Machine-learning estimates for known or invented materials (not simulated directly).

interface between MgAu and AlN(000-1); ML-r²SCAN with HSE06 band edges (remark: this method failed a lab check); electron barrier: 2.46 eV
Zn4Si8O17(BO3)2 (P1), temperature: 300; ML-r2SCAN; mean lattice thermal conductivity with one isotope of each element at 300 K by the Boltzmann equation in r2SCAN: 3.24 W/(m K)
crystalline Zr3ScN4 on amorphous Al2O3 with 2 O/nm² between them; ML-r2SCAN (remark: a learned potential made the glass); unrelaxed work of separation: 3.46 J/m²
HgTl15O24 (P1); ML-HSE06; predicted band gap: 0.18 eV
PdYTaO6 (P4_2nm); ML-r2SCAN (remark: without LO-TO splitting); highest zone-center phonon frequency: 795 cm-1
AgAlSbS4 (Imma); ML-r2SCAN; plasma frequency: 2.10 eV
V9Cr6Te8S12 (P6_3/m); ML-vdW-DF3-opt2; predicted band gap: 0.00 eV
Pd(100) (Fm-3m) contact to NaInSe2(10-14) (R-3m); ML-r²SCAN+rVV10 with HSE06 band edges (remark: this method failed a lab check); electron barrier: 0.13 eV
FePO4 (Cmmm); ML-r²SCAN, quasi-harmonic to first order; mean linear thermal expansion at 300 K by r2SCAN: 7.3 10⁻⁶/K
PbSeS homobilayer; ML-r²SCAN+rVV10 (remark: this method failed a lab check); work of separation: 0.335 J/m²
bilayer InAsS3; ML-r²SCAN+rVV10 (remark: this method failed a lab check); work of separation: 0.270 J/m²
Ca4SiSe2 (Cmcm), (131) facet; ML-r2SCAN; work function: 2.71 eV
Ce3PuI4Br4Cl4 (P1); ML-HSE06; electronic permittivity: 3.70
Ti3Os2C2 (R-3m); ML-r2SCAN; plasma frequency: 3.98 eV
SiO2 (C222_1), silicon-site arsenic (As_Si); ML-HSE06 (remark: further charges may be stable); transition level above valence band (+1/0): 4.28 eV
GaP1−xSbx (x = 0.75)–InxGa1−xP (x = 0.9375) heterointerface, pseudomorphic on InP(001); ML-HSE06 + spin-orbit coupling (remark: this method failed a lab check); hole barrier from the first layer into the second: 0.95 eV
ordered CaIn0.5Al1.5 (Pmm2); ML-r2SCAN; predicted band gap: 0.00 eV
Cu(001)/rhombohedral trifluoride-structured AlF3(11−20); ML-r²SCAN+rVV10 with HSE06 band edges; electron barrier: 1.65 eV
AgCa6O15 (P-3m1); ML-r²SCAN+U; predicted band gap: 0.00 eV
K2Rh2GeO6 (C2/m), (001) facet, from the bulk band edges; ML-r²SCAN+rVV10; ionization energy: 1.72 eV
LaNi4Al (Cmmm); ML-r2SCAN; plasma frequency: 3.68 eV
Ti4Ni3Pt3 (Cm), (010) facet; ML-r2SCAN; work function: 4.41 eV
MgSnSi (Pnma), (111) facet; ML-r2SCAN; surface energy: 0.48 J/m2
C4H9NO3 (P2_12_12_1), (001) facet; ML-r²SCAN+rVV10; surface energy: 0.24 J/m2